# Properties predicted by machine learning for materials that may not exist

Within ML-r²SCAN with HSE06 band edges, O-terminated diamond(111) with a Sc5Sn3 overlayer (remark: this method failed a lab check) is found to have an n-type SBH of 3.76 eV.
Within ML-r²SCAN with HSE06 band edges, AlGaAs2(001) with a MgCu2 overlayer (remark: this method failed a lab check) is found to have an n-type SBH of 0.77 eV.
GaP(110) with a TaMoN overlayer was studied in ML-r²SCAN with HSE06 band edges (remark: this method failed a lab check), where its n-type SBH equals 1.17 eV.
Within ML-r²SCAN with HSE06 band edges, diamond(001) with a ZrNi2Ga overlayer (remark: this method failed a lab check) is found to have an n-type SBH of 4.15 eV.
Within ML-r²SCAN with HSE06 band edges, AlGaN2(000-1) with a ZrNi3 overlayer (remark: this method failed a lab check) is found to have an n-type SBH of 2.02 eV.
Si(111) with a PtSn2 overlayer, with interfacial Ag was studied in ML-r²SCAN with HSE06 band edges (remark: this method failed a lab check), where its n-type SBH equals 0.72 eV.
Within ML-r²SCAN with HSE06 band edges, 3C-SiC(001) with a Lu overlayer (remark: this method failed a lab check) is found to have an n-type SBH of 0.36 eV.
Within ML-r²SCAN with HSE06 band edges, Hf4CuSi4 on 6H-SiC(0001) (remark: this method failed a lab check) is found to have an n-type SBH of 0.74 eV.